Estimated by a model fitted to DFT

## alpha-GaN, Mg at a Ga site beside substitutional Ba on the Ga sublattice
ML-HSE06 results
energy released by the reaction Ba_Ga(+1) + Mg_Ga(-1) → Ba_Ga–Mg_Ga(0): 0.79 eV

## bixbyite In2O3 [Ia-3], Cl_O-Nb_In complex
ML-estimated HSE06 results
neutral-state association energy: -0.9 eV

## HfO2 [Pca21], N_O substitution beside substitutional indium on the hafnium sublattice
ML-predicted HSE06 results
charge-conserving binding energy for In_Hf(-1) + N_O(0) → In_Hf–N_O(-1): 0.13 eV

## corundum (Al2O3), nearest-neighbor pair of an oxygen atom at an interstitial site and substitutional phosphorus on the aluminum sublattice
ML-estimated HSE06 results
binding energy of the -4 complex: 0.17 eV

## 4H-SiC, one Cr atom in an interstitial position in the first coordination shell of substitutional Sc on the Si site
ML-HSE06 results
binding energy evaluated at the conduction band's bottom: 0.44 eV

## silicon, B_Si-Ru_Si complex
ML-HSE06 results
charge-conserving binding energy for B_Si(-1) + Ru_Si(+1) → B_Si–Ru_Si(0): 0.48 eV

## zinc-blende SiGe, Cu_i defect and Se occupying one Si site side by side, an ordered alloy
surrogate HSE06 results
binding energy of the neutral pair: 0.74 eV

## wurtzite AlN, nearest-neighbour configuration of a single O atom replacing N and Se on the N sublattice
ML-predicted HSE06 results
binding energy (positive if they attract) (O_N(-1) + Se_N(+1) → O_N–Se_N(0)): 1.28 eV

## β-Si3N4, complex of Ga at a Si site and a P atom occupying a Si site
estimated HSE06 results
pair binding energy (Ga_Si(-1) + P_Si(+1) → Ga_Si–P_Si(0)): 0.75 eV

## rutile GeO2 [P42/mnm], nearest-neighbour pair of the Cl-on-O substitution and the In_Ge substitutional defect
estimated HSE06 results
binding energy at E_F = mid-gap: 0.56 eV

## hexagonal La2O3, yttrium substituting for lanthanum paired with a chlorine interstitial
ML-predicted HSE06 results
reaction energy gain for Y_La(+1) + Cl_i(+1) → Y_La–Cl_i(+2): 0.37 eV

## Hf0.5Zr0.5O2 in hafnia's polar orthorhombic form, with Hf and Zr in alternate (001) planes, Mg_Hf substitutional defect and an extra H atom between lattice sites on neighbouring sites
ML-estimated HSE06 results
energy lowering upon pairing, Mg_Hf(0) + H_i(+1) → Mg_Hf–H_i(+1): 0.65 eV

## wurtzite ZnO [P63mc], Se on O's site next to interstitial Cl
ML-predicted HSE06 results
binding energy when E_F lies at mid-gap: 0.07 eV

## 2H-MoS2 [P63/mmc], K on Mo's site next to W on Mo's site
ML-estimated HSE06 results
energy lowering upon pairing, K_Mo(+1) + W_Mo(0) → K_Mo–W_Mo(+1): 0.13 eV

## monoclinic ZrO2 [P21/c], complex of a Ba_Zr substitution and gallium substituting for zirconium
ML-HSE06 results
energy gain upon Ba_Zr(0) + Ga_Zr(0) → Ba_Zr–Ga_Zr(0): 1.72 eV

## fluorite CaF2, Mg_Ca-O_F complex
estimated HSE06 results
binding energy (positive if they attract) (Mg_Ca(0) + O_F(+1) → Mg_Ca–O_F(+1)): 0.46 eV